ML-r2SCAN+rVV10 predicts that triclinic KAg2Gd3O6 in #2 has a K_0 of 90 GPa.

ML-r2SCAN+rVV10 gives C7H12O10WZn in Cc a K_0 of 24 GPa.

ML-DFT-PBEsol gives orthorhombic Ca4Hg2Ge3O12 in #66 a K_0 of 95 GPa.

ML-DFT-r2SCAN gives hexagonal Pt9Pd3Ga5 in #189 a K_0 of 201 GPa.

ML-r2SCAN+rVV10 gives triclinic RaYAg5Te5 in #2 a K_0 of 42 GPa.

ML-DFT-r2SCAN gives orthorhombic BaReO4 in #63 a K_0 of 110 GPa.

ML-r2SCAN+rVV10 gives rhombohedral Zn2AlSbO6 in #146 a K_0 of 211 GPa.

ML-DFT-r2SCAN predicts that orthorhombic CsMoN2 in #57 has a K_0 of 55 GPa.

ML-DFT-r2SCAN predicts that trigonal LiMgGe5As6 in #157 has a K_0 of 36 GPa.

ML-DFT-r2SCAN predicts that monoclinic Mg3AlGe5 in #5 has a K_0 of 57 GPa.

ML-r2SCAN+U gives orthorhombic NaCo2F5 in #63 a K_0 of 74 GPa.

ML-DFT-r2SCAN gives trigonal CdBiAs in #156 a K_0 of 44 GPa.